Machine-learning estimates, not calculations

We ran ML-predicted HSE on a pair made of arsenic replacing indium and vanadium in an interstitial position in bixbyite diindium trioxide and found that its complex binding energy (energy cost of separating the pair) for EF = Ev + Eg/2 is -0.9 eV.
We ran ML-predicted HSE06 on Al on the Hf sublattice directly beside the Sr_Hf substitutional defect in polar orthorhombic HfO2 and found that its binding energy (positive if they attract) (Al_Hf(-1) + Sr_Hf(-2) → Al_Hf–Sr_Hf(-3)) is 0.11 eV.
When the Ga_Al-N_i pair in α-Al2O3 is calculated with estimated HSE06, the binding energy (positive if they attract) (Ga_Al(0) + N_i(+3) → Ga_Al–N_i(+3)) is 0.31 eV.
When the B_Si-Sn_C pair in 4H-SiC is calculated with ML-predicted HSE06, the fixed-charge binding energy (q = +1) is 2.89 eV.
When a Br_O substitution beside an Ag_Si substitution in quartz (SiO2) (P3221) is calculated with estimated HSE06, the binding energy with the Fermi level at the valence band's top is 2.06 eV.
We ran ML-predicted HSE06 on the Al_Hf-Na_i pair in HfSiO4 (I41/amd) and found that its reaction energy gain for Al_Hf(-1) + Na_i(-1) → Al_Hf–Na_i(-2) is 0.11 eV.
When As on O's site next to Ca on Zr's site in baddeleyite (ZrO2) is calculated with surrogate HSE06, the equilibrium binding energy at the host's own trapped hole's level is 1.31 eV.
When a nearest-neighbor pair of a Fe_C substitution and boron replacing a carbon atom in diamond is calculated with ML-estimated HSE06, the binding energy (positive if they attract) (between neutral defects) is 3.06 eV.
We ran surrogate HSE06 on the F_S-Nb_W complex in 2H-WS2 (P63/mmc) and found that its binding energy with pair and constituents neutral is 1.61 eV.
We ran estimated HSE06 on a nearest-neighbor pair of substitutional molybdenum on the lanthanum sublattice and iron in place of one aluminum atom in rhombohedral LaAlO3 and found that its energy gain upon Fe_Al(0) + Mo_La(+2) → Fe_Al–Mo_La(+2) is 0.24 eV.